Output of a DFT surrogate for materials that may not exist:

formula & space group & case & functional & remark & result \\
\hline
amorphous Ta64H14Si10N12 at 1.987 g/cm³ & - & - & ML-r2SCAN+rVV10 & a learned potential made the glass & Young's modulus E 186 GPa \\
ullmannite-type IrBiSe & - & point defect Br$_{\mathrm{Se}}$ & ML-r2SCAN with HSE06 band edges & further charges may be stable & (0/+) thermodynamic transition level above the valence band edge 1.16 eV \\
BL CuSe & - & - & ML-r2SCAN+rVV10 & this method failed a lab check & ideal work of separation 0.374 J/m² \\
MnSn$_{11}$O$_{24}$ & Pmmm & - & ML-r2SCAN & - & modulus of elasticity in shear 105 GPa \\
BaLaPtH6Te & P2/m & (110) surface & ML-r2SCAN & - & IP 4.56 eV \\
a-Sc-Co-N (38 at.% Co and 19 at.% N, balance Sc, 2.033 g/cc) & - & - & ML-r2SCAN+rVV10 & a learned potential made the glass & Young's modulus E 112 GPa \\
Mo$_5$CaO$_8$ & P2$_1$/c & (001) facet & ML-r2SCAN & - & surface energy σ 1.36 J/m² \\
Ca$_3$Si$_8$P$_{14}$ & P2$_1$/c & point defect V$_{\mathrm{Si}}$, optimal growth conditions for forming the defect & ML-r2SCAN with HSE06 band edges & further charges may be stable & defect formation energy E^f for a mid-gap Fermi level 1.18 eV \\